Surrogate-model predictions

crystal  functional  remark  result
NiSi₂(111)/Ta₃B₂(110) interface  ML-estimated r²SCAN+rVV10  -  ideal work of separation (W_sep) 3.85 J/m2
Ru(0001) bonded to molybdenum disilicide-type WSi₂(101)  ML-estimated r²SCAN+rVV10  this method has passed no lab check, and failed one on pairs that react  separation work 4.6 J/m2
P4/mbm YB4(100) on Pnma BaBr2(001)  ML-estimated r²SCAN+rVV10  this method failed a lab check: work of separation  ideal work of separation (W_sep) 0.72 J/m2
P63/mmc GaS(0001) on F-43m CdTe(111)B  ML-estimated r²SCAN+rVV10  -  ideal work of separation (W_sep) 0.22 J/m2
FePt(001)/Sr(0001) interface  ML-estimated r²SCAN+rVV10  -  ideal work of separation (W_sep) 2.56 J/m2
Ti₂O₃(0001)/HfGe₂(010) interface  ML-estimated r²SCAN+rVV10  -  ideal work of separation (W_sep) 2.23 J/m2
Ni₃Ge(111)/SnS(100) interface  ML-estimated r²SCAN+rVV10  this method failed a lab check: work of separation  ideal work of separation (W_sep) 1.28 J/m2
Tc(0001)/SnNb₂O₆(100) interface  ML-estimated r²SCAN+rVV10  this method failed a lab check: work of separation  ideal work of separation (W_sep) 1.39 J/m2
Mg(101̄0)/TaSi₂(0001) interface  ML-estimated r²SCAN+rVV10  -  ideal work of separation (W_sep) 2.08 J/m2
Ti₂N(210)/PtCoO₂(011̄2) interface  ML-estimated r²SCAN+rVV10  -  ideal work of separation (W_sep) 3.97 J/m2
W₂C(010)/tetragonal HfO₂(100) interface  ML-estimated r²SCAN+rVV10  this method failed a lab check: work of separation  ideal work of separation (W_sep) 2.53 J/m2
Te(101̄0)/SnTe(100) interface  ML-estimated r²SCAN+rVV10  -  ideal work of separation (W_sep) 0.36 J/m2
CuAu(101) bonded to SiC(110) (zinc blende type)  ML-estimated r²SCAN+rVV10  this method failed its lab check  separation work 2.51 J/m2
Ir₃Ge₇(100)/RuAl(100) interface  ML-estimated r²SCAN+rVV10  -  ideal work of separation (W_sep) 4.79 J/m2
Pm-3m Ba3SnO(110) on I-42m Cu2CdSnS4(001)  ML-estimated r²SCAN+rVV10  this method failed a lab check: work of separation  ideal work of separation (W_sep) 1.11 J/m2
CaCl₂(100)/SrH₂(011) interface  ML-estimated r²SCAN+rVV10  -  ideal work of separation (W_sep) 0.78 J/m2